Machine-learning estimates, not calculations

At the ML-r²SCAN+rVV10 level, I-42d CdSnAs2(101) with a P4/mbm KAlF4(102) overlayer shows an interfacial work of separation of 0.3 J/m^2.

According to ML-r²SCAN+rVV10, Fm-3m PtSn2(111) with a P6/mmm HfB2(10-11) overlayer has an interfacial work of separation of 1.8 J/m^2.

At the ML-r²SCAN+rVV10 level, Cmcm HfGe2(010) with a P63/mmc Ti2AlN(0001) overlayer shows an interfacial work of separation of 4.6 J/m^2.

At the ML-r²SCAN+rVV10 level, Fm-3m LaSe(100) with a Pm-3m Fe4N(100) overlayer shows an interfacial work of separation of 1.9 J/m^2.

At the ML-r²SCAN+rVV10 level, R-3m KErTe2(10-14) with a Fm-3m Mg2Ge(110) overlayer shows an interfacial work of separation of 0.9 J/m^2.

At the ML-r²SCAN+rVV10 level, Fm-3m LaSb(100) with a P21/m Ta2Se3(10-1) overlayer shows an interfacial work of separation of 0.6 J/m^2.

According to ML-r²SCAN+rVV10, I4/mmm Li2CN2(101) with an I4/mcm V5Si3(101) overlayer (remark: this method failed a lab check: work of separation) has an interfacial work of separation of 1.2 J/m^2.

According to ML-r²SCAN+rVV10, Pm-3m TmAu(110) on Pm-3m SrHg(110) has an interfacial work of separation of 1.6 J/m^2.